# Estimates from a network trained on simulations for real and hypothetical materials (not first-principles results)

## N2Te (space group P-3m1)
ML-r2SCAN+rVV10 results
shear modulus: 20.0 GPa

## glassy La2O3–Nb2O5–Al2O3 (41 mol% La2O3, 39 mol% Nb2O5, 20 mol% Al2O3)
ML-r2SCAN+rVV10 results
remark: a learned potential made the glass
formation energy: -3.34 eV/atom

## Fm-3m HfN(100) on Fm-3m HfO2(111)
ML-r2SCAN+rVV10 with HSE06 band edges results
remark: this method failed a lab check
electron barrier: 0.75 eV

## a-HfO2 covered by largely disordered TiPb, with 4.5 interfacial O atoms per nm²
ML-r2SCAN results
remark: a learned potential made the glass
unrelaxed work of separation: 3.18 J/m²